Surrogate-model predictions

cubic CeO2 (111)/monoclinic LaVO4 (010) interface; ML-r2SCAN+rVV10; work of separation: 0.81 J/m²
cubic AuZn (100)/rhombohedral AgScO2 (01-12) interface; ML-r2SCAN+rVV10 (remark: this method failed a lab check: work of separation); work of separation: 1.52 J/m²
Pm-3m LiTl(110) on P63/mmc NiAs(10-10); ML-r2SCAN+rVV10; work of separation: 1.59 J/m²
hexagonal NbAu2 (11-20)/C40 NbGe2 (10-10) interface; ML-r2SCAN+rVV10; work of separation: 3.09 J/m²
tetragonal LuVO4 (100)/orthorhombic Ag2GeS3 (110) interface; ML-r2SCAN+rVV10; work of separation: 0.59 J/m²
trigonal TiTe2 (0001)/rhombohedral TlSbTe2 (10-14) interface; ML-r2SCAN+rVV10 (remark: this method failed a lab check: work of separation); work of separation: 0.32 J/m²
fluorite-type PtIn2 (110)/rhombohedral LaAlO3 (10-14) interface; ML-r2SCAN+rVV10 (remark: this method failed a lab check: work of separation); work of separation: 0.91 J/m²
P42/mnm IrO2(100) on P4/mbm Mo3B2(110); ML-r2SCAN+rVV10; work of separation: 5.01 J/m²